crystal & space group & system & method & result \\
\hline
BiNi9TeSe8 & P4/mmm & neutral Te vacancy, Te-rich & ML-r²SCAN & formation enthalpy 1.23 eV \\
YPb2 on InAlAs2(001) & - & - & ML-r²SCAN & interfacial energy σ -0.30 J m⁻² \\